Crystal & Space group & Method & Ferromagnetic stabilization energy relative to the lowest competing magnetic order [meV per magnetic atom] \\
\hline
MnNi₅S & P4/mmm, tetragonal & ML-r²SCAN & 7 \\
CaNiOTe & P2₁/m, monoclinic & ML-r²SCAN & -21 \\